# Values estimated by a neural network for real and hypothetical materials (not calculations)

| crystal | space group | system | method | remark | result |
|---|---|---|---|---|---|
| Sc2ZnPt | Fm-3m | - | ML-DFT-r2SCAN | probably metallic, and in good metals electrons carry most of the heat | minimum phonon thermal conductivity 0.775 W m-1 K-1 |
| BaMgP3 | C2/m | - | ML-r2SCAN shifted to the HSE06 gap | - | optical absorption edge at 1 μm⁻¹ (direct transitions only) 1.55 eV |
| Co7Pd3 | C2/m | - | ML-DFT-r2SCAN | - | absolute spin polarisation at the Fermi level 68.7 % |
| LaCoRuGa2 | I-4m2 | - | ML-DFT-r2SCAN | - | SOC-corrected cohesive energy 4.47 eV/atom |
| ZrNi9Ge2 | P4/mmm | - | ML-DFT-r2SCAN | - | interband imaginary permittivity ε″ at 1.25 eV 60 |
| CaMg8Cd7O16 | P-1 | - | ML-r2SCAN+SOC | - | SOC-corrected r2SCAN band gap 2.06 eV |
| Y4AgCu3 | P3m1 | - | ML-DFT-r2SCAN | - | SOC-corrected cohesive energy 4.12 eV/atom |
| trigonal MgCl2(0001)/rhombohedral Bi2Te3(0001) junction | - | - | ML-r2SCAN+rVV10 with HSE06 band edges | - | conduction band discontinuity ΔE_c (positive if higher in MgCl2) 3.14 eV |
| Tl3BiS7 | P-1 | (102) slab | ML-DFT-r2SCAN | - | filled surface-state position with respect to the VB maximum 0.160 eV |
| ordered In0.5Al0.5O2 | I41md | - | ML-r2SCAN+U | - | longitudinal wave speed c_L 7.29 km/s |
| Ni3Pt3Ge2As | P-62m | - | ML-DFT-r2SCAN | - | interband imaginary permittivity ε″ at 2 eV 22.4 |
| BaAg6Ge2 | P4/mmm | - | ML-DFT-r2SCAN | - | ω_p,max 5.20 eV |
| VMgFeO5 | P-1 | - | ML-r2SCAN+U | - | energy separation to the next conduction band of the same spin 0.02 eV |
| Zn3TeO6 | Ia-3 | - | ML-DFT-HSE06 | - | sub-gap reflectivity R 0.107 |
| FeCoF6 | R-3 | - | ML-DFT-r2SCAN | - | phonon cut-off frequency ν_max 656 cm^-1 |
| ScGaO3 | Pnma | - | ML-DFT-HSE06 | - | net magnetization 0.000 Bohr magnetons per atom |